Predictions of a model fitted to DFT for possibly hypothetical materials.

We ran ML-r²SCAN on V2W2Fe (space group C2/m, No. 12) and found that its Drude plasma energy ħΩ_p is 3.98 eV.

When Ca2NiSn (space group Cmcm, No. 63) is calculated with ML-r²SCAN, the Drude plasma energy ħΩ_p is 2.82 eV.

We ran ML-r²SCAN on Sr3Pd3Ga8 (space group C2/m, No. 12) and found that its Drude plasma energy ħΩ_p is 3.42 eV.

When Lu5Pd2In4 (space group Pbam, No. 55) is calculated with ML-r²SCAN, the Drude plasma energy ħΩ_p is 3.23 eV.

When Ca3GdTe4 (space group R-3m, No. 166) is calculated with ML-r²SCAN, the Drude plasma energy ħΩ_p is 2.06 eV.

We ran ML-r²SCAN on Y2AgAl3Ge4 (space group P-4m2, No. 115) and found that its Drude plasma energy ħΩ_p is 4.44 eV.

We ran ML-r²SCAN+rVV10 on Sr4Co2Sb3O2 (space group I4/mmm) and found that its Drude plasma energy ħΩ_p is 1.81 eV.

We ran ML-r²SCAN on Ru2NiSi (space group Fm-3m, No. 225) and found that its Drude plasma energy ħΩ_p is 5.30 eV.

When TiV16SiMo6 (space group P-6m2) is calculated with ML-r²SCAN, the Drude plasma energy ħΩ_p is 3.04 eV.

We ran ML-r²SCAN on Mg3Ru5 (space group Cmmm, No. 65) and found that its Drude plasma energy ħΩ_p is 3.97 eV.

We ran ML-r²SCAN on SrRuIn4 (space group Pmma, No. 51) and found that its Drude plasma energy ħΩ_p is 3.49 eV.

When ThTl3Pd12 (space group Cmcm) is calculated with ML-r²SCAN, from the Fermi surface, the mean intraband plasma frequency is 3.00 eV.

We ran ML-r²SCAN on La3Ni7Ge (space group Pn-3m, No. 224) and found that its Drude plasma energy ħΩ_p is 2.32 eV.

When Au8Zn2Ge (space group I4/mmm, No. 139) is calculated with ML-r²SCAN, the Drude plasma energy ħΩ_p is 6.40 eV.

We ran ML-r²SCAN on BaIr3Ge6 (space group Cmcm, No. 63) and found that its Drude plasma energy ħΩ_p is 2.71 eV.

When Hf3Rh2CuAl3 (space group P-62m, No. 189) is calculated with ML-r²SCAN, the Drude plasma energy ħΩ_p is 3.41 eV.

We ran ML-r²SCAN on MgSc3In5 (space group C2/c, No. 15) and found that its Drude plasma energy ħΩ_p is 3.33 eV.

We ran ML-r²SCAN on V9S11 (space group P-3, No. 147) and found that its Drude plasma energy ħΩ_p is 0.62 eV.

When DyScMn3Si (space group R-3m, No. 166) is calculated with ML-r²SCAN, the Drude plasma energy ħΩ_p is 1.93 eV.

When Cr2RuPt6Rh9 (space group P-1, No. 2) is calculated with ML-r²SCAN, the Drude plasma energy ħΩ_p is 4.18 eV.

When Hf2Zr4Be6C9 (space group F-43m, No. 216) is calculated with ML-r²SCAN, the Drude plasma energy ħΩ_p is 2.15 eV.

When Hf7Sb4AsP (space group P-62m, No. 189) is calculated with ML-r²SCAN, the Drude plasma energy ħΩ_p is 2.62 eV.

When Sc2Ti14ZnCu7 (space group P4mm, No. 99) is calculated with ML-r²SCAN, the Drude plasma energy ħΩ_p is 2.68 eV.

We ran ML-r²SCAN on GaMo3O6 (space group R-3m, No. 166) and found that its Drude plasma energy ħΩ_p is 1.71 eV.